Approximate values: calculated results with some random noise added.

Q: What is the approximate r²SCAN Em (3D) for Ruᵢ migration in anatase TiO₂ (q = +4, unpaired electrons: 2)? A: about 1.4 eV.
Property: complex binding energy (Fermi energy at mid-gap, energy cost of separating the pair); system: an oxygen-on-nitrogen substitution neighboring an oxygen-on-nitrogen substitution in cubic BN (F4̄3m, cubic); approximate HSE06 value: about -0.67 eV.
For reference, the approximate r²SCAN Em (3D) for Coᵢ migration in fluorite-type CaF₂ (q = +2, unpaired electrons: 3) (remark: By the program's test, r2SCAN's top is a crossing of two electronic states, and not a smooth saddle) is about 2.68 eV.
According to approximate HSE06, the metastable (+2/+1) level relative to the valence band maximum for a hydrogen interstitial neighboring a fluorine-on-oxygen substitution in alpha-Al₂O₃ equals 5.90 eV.
Q: What is the approximate HSE06 interfacial segregation energy relative to bulk In₀.₅Ga₀.₅As for the Sc-for-Ga or Sc-for-In substitution at the heterointerface of In₀.₅Ga₀.₅As on (001)-oriented InP (1.43×10¹⁴ cm⁻²)? A: -0.20 eV.
Evaluating the complex binding energy (neutral defects, energy cost of separating the pair) for a selenium-on-phosphorus substitution neighboring a beryllium-on-indium substitution in indium phosphide (InP) with approximate HSE06 gives 1.45 eV.
When GaS on PbBi2Te4 (remark: this method failed a lab check: barrier for holes) is treated with approximate r²SCAN+rVV10 with HSE06 band edges, the valence band offset Ev(PbBi₂Te₄) − Ev(GaS) is about 1.00 eV.
At the approximate HSE06 level, the metastable (0/-1) level's depth below the conduction band minimum for a hydrogen interstitial neighboring an arsenic-on-silicon substitution in alpha-quartz SiO₂ (P3₂21, trigonal) is 0.6 eV.
In the case of an yttrium-on-tin substitution neighboring an yttrium-on-tin substitution in α-SnO, the complex binding energy (neutral defects, energy cost of separating the pair) from approximate HSE06 is about 0.9 eV.
With exchange and correlation described by approximate r²SCAN, the (0/-1) level relative to the valence band maximum for a zinc-on-aluminum substitution neighboring an yttrium-on-aluminum substitution in alpha-Al₂O₃ is about 0.3 eV.
Property: migration barrier ΔEm in all three dimensions (upper limit); system: Agᵢ migration in θ-Al₂O₃ (q = +1) (remark: The lowest form's or the saddle's largest moves, in the smaller cell and then in HSE06, add up to over 0.8 Å, so HSE06's value is less sure); approximate r²SCAN value: 2.54 eV.
Q: What is the approximate r²SCAN (VASP, relaxed, cells: 2, spin orbit: False) electron Schottky barrier shift ΔφBn for the Sn-on-Si defect in atomic layer 4 (site 1, next to 4 Si atoms) of the Si/amorphous Zr₀.₅₀Si₀.₅₀ junction, sample 2? A: about -0.07 eV.
[approximate r²SCAN (Ansatz, unrelaxed, spin orbit: False)] The electron Schottky barrier shift ΔφBn for In substituting for Ge in plane 2 (site 3, 1 Ge and 3 Si neighbors) at the a-Ti₀.₅₀(Si,Ge)0.50/Si₀.₅Ge₀.₅ interface, sample 7 is 0.52 eV.
